Machine-learning estimates (not calculations)

formula, symmetry, case, theory, E_surf [J m-2]
Nb4AgGaC2, P-6m2, (10-11) surface, ML-r²SCAN, 2.11
monoclinic Bi2Ag6Ba7P8, P2/m, (11-2) surface plane, ML-r2SCAN+rVV10, 0.73
monoclinic AlCaGeN3, Cc, (111) surface plane, ML-r2SCAN+rVV10, 2.00
tetragonal BiKTe2, I41/amd, (112) surface plane, ML-r2SCAN+rVV10, 0.31
Sc3Te2S, C2/m, (10-1) surface, ML-r2SCAN+rVV10, 0.59
orthorhombic Ga3Pt, Cmcm, (010) surface plane, ML-r²SCAN, 0.91
cubic W2HfO6, Fm-3m, (210) surface plane, ML-r²SCAN, 1.24
orthorhombic Be2CdSe3, Cmc21, (110) surface plane, ML-r²SCAN, 0.39
triclinic Mo3ReTi3S5O9, P-1, (12-2) surface plane, ML-r²SCAN, 0.91
Ta4V3Fe, Pmmm, (010) surface, ML-r²SCAN, 2.59
tetragonal MoLuBaCsO6, P42/mmc, (110) surface plane, ML-r²SCAN, 0.90
tetragonal MoNb2Ti, P4/mmm, (100) surface plane, ML-r²SCAN, 2.46
tetragonal Sr2RaN2, I4/mcm, (213) surface plane, ML-r²SCAN, 0.48
Sr3Sn2N2, P21/m, (10-1) surface, ML-r2SCAN+rVV10, 0.80
orthorhombic ordered GeSe0.2S0.8, Cccm, (110) surface plane, ML-r2SCAN+rVV10, 0.27
Hf2B2N, R-3m, (11-20) surface, ML-r²SCAN, 2.81